ML estimates (not first-principles results)

According to ML-r²SCAN+U, MnMg4O5 (space group C2/m) has an energy of the lowest non-ferromagnetic order relative to the ferromagnetic state of -34 meV per magnetic atom.